* ScPtGa₂ (010) (Cmcm, orthorhombic): ML-r²SCAN DFT-r2SCAN H₂O adsorption energy -0.79 eV
* amorphous Al₂O₃–Nb₃Mo interface: ML-r²SCAN (remark: a learned potential made the glass; this method failed a lab check) effective workfunction Φ_eff 3.89 eV
* YMn2BC (Cmcm), (001) surface: ML-r²SCAN surface energy γ 2.17 J m-2
* amorphous SiO2/HfO2 with an oxide layer of 75% Ti and 25% Na: ML-r²SCAN (remark: a learned potential made the glass; this method failed a lab check; the HfO2 is largely crystalline) V_th shift -0.597 V
* SrPtGa₃ (Cmcm, orthorhombic): ML-r²SCAN estimated energy band gap 0.00 eV
* Zn₄O₃Te (I4̄2m, tetragonal): ML-r²SCAN (remark: without LO-TO splitting) highest phonon wavenumber at q = 0 (without LO–TO splitting) 482 cm⁻¹
* Cu(100) contact to single-layer MoS₂: ML-r2SCAN+rVV10 unrelaxed work of separation W_sep 1.12 J m-2
* amorphous Si69Y21Ti6Ta4 oxide: an ML model of a learned potential mass density 3.07 g/cm³
* F-terminated diamond(001)/VNi₂Ga interface: ML-r2SCAN with HSE06 band edges (remark: this method failed a lab check) n-type SBH 1.13 eV
* K₄ZnCr₂O₆F₆ (R3̄m, rhombohedral): ML-r²SCAN bulk modulus B_0 34.9 GPa
* β-Ga₂O₃(001)/Nb₃In interface: ML-r2SCAN with HSE06 band edges (remark: this method failed a lab check) n-type SBH 0.23 eV
* Li₄MgCuO₂F₄ (Cmc2₁, orthorhombic): ML-GW (G0W0 from HSE06) estimated energy band gap 5.25 eV
* Mg₂SnGeAs₄ (I4̄, tetragonal), substitutional In on the Sn site: ML-r2SCAN+rVV10 with HSE06 band edges (remark: further charges may be stable) (0/-) CTL above the VBM 0.03 eV
* RaSc2S4 (Pnma), (001) surface, from the bulk band edges: ML-r²SCAN ionisation energy 5.50 eV
* amorphous Co71B24Sc5: ML-r²SCAN (remark: a learned potential made the glass) mass density 7.77 g/cm³
* CaO (Pbcm, orthorhombic), substitutional Ni on the Ca site: an ML model of the study of a defect (r2SCAN+rVV10, against HSE06's band edges, with one trapped carrier's self-interaction removed) (remark: further charges may be stable) defect formation energy (DFE) with E_F at the center of the band gap, under defect-favoring growth conditions 1.13 eV
* C₁₂H₈Cu₂N₄S₃ (P2/c, monoclinic): ML-r2SCAN+rVV10 CBM effective mass 4.4 m₀
* monolayer SnO on AuAl2(111): ML-r2SCAN+rVV10 with HSE06 band edges (remark: this method failed a lab check) n-type SBH 1.62 eV
* Fm-3m RbI(100) on Pnma BaCl2(001): ML-r2SCAN+rVV10 with HSE06 band edges valence-band offset (RbI minus BaCl₂) 1.16 eV
* Cu(111) contact to single-layer MoS₂: ML-r2SCAN+rVV10 unrelaxed work of separation W_sep 1.00 J m-2
* amorphous Hf70Pb17La13 oxide: ML-r2SCAN+rVV10 (remark: a learned potential made the glass) elastic modulus 104 GPa
* Ca₂La₂As₂PtRh₂ (I4̄m2, tetragonal): ML-r²SCAN unscreened plasma frequency 2.14 eV
* PrMo₆Se₈ (R3̄, rhombohedral), paired Mo-on-Pr and Pr-on-Mo antisites, charge: 0: ML-r²SCAN E_f (close antisite pair) 3.85 eV
* LiTa₃O₈(010) grown on Ru(0001): ML-r2SCAN+rVV10 (remark: this method failed a lab check) interfacial work of separation 1.78 J m-2